Estimated by a model fitted to DFT

When P63/mmc Sr(0001) on C2/c Ta2O5(100) is calculated with ML-estimated r2SCAN+rVV10 (remark: this method failed a lab check: work of separation), the work of separation W_sep is 1.5 J/m2.

When orthorhombic V₃B₄ (110)/hexagonal Be (10-11) is calculated with ML-estimated r2SCAN+rVV10, the work of separation W_sep is 3.7 J/m2.

When fcc Cu (111)/bct Pa (101) is calculated with ML-estimated r2SCAN+rVV10, the work of separation W_sep is 3.4 J/m2.

When hexagonal WB₂ (0001)/orthorhombic ZrTe₅ (010) is calculated with ML-estimated r2SCAN+rVV10, the work of separation W_sep is 2 J/m2.

We ran ML-estimated r2SCAN+rVV10 on antifluorite Na₂O (111)/rhombohedral RbSmS₂ (11-20) and found that its work of separation W_sep is 0.5 J/m2.

When R-3m TlBiTe2(0001) on P63mc PbI2(0001) [4H polytype] is calculated with ML-estimated r2SCAN+rVV10, the work of separation W_sep is 0.2 J/m2.

We ran ML-estimated r2SCAN+rVV10 on tetragonal TiGa₃ (112)/orthorhombic ZrSi (010) and found that its work of separation W_sep is 2.9 J/m2.

We ran ML-estimated r2SCAN+rVV10 on cubic LuPd (110)/orthorhombic Ag₂SeO₄ (011) (remark: this method failed a lab check: work of separation) and found that its work of separation W_sep is 3.3 J/m2.

When cubic NbO (110)/NaCl-type ThGe (100) is calculated with ML-estimated r2SCAN+rVV10, the work of separation W_sep is 1.8 J/m2.

We ran ML-estimated r2SCAN+rVV10 on trigonal Ti₃O (0001)/hexagonal Pt₂B (10-10) and found that its work of separation W_sep is 5.6 J/m2.

We ran ML-estimated r2SCAN+rVV10 on orthorhombic SrHfO₃ (010)/cubic KNiF₃ (100) and found that its work of separation W_sep is 2.3 J/m2.

We ran ML-estimated r2SCAN+rVV10 on P4/nmm Ta2Se(001) on Fd-3m Ge(111) (remark: this method failed a lab check: work of separation) and found that its work of separation W_sep is 0.6 J/m2.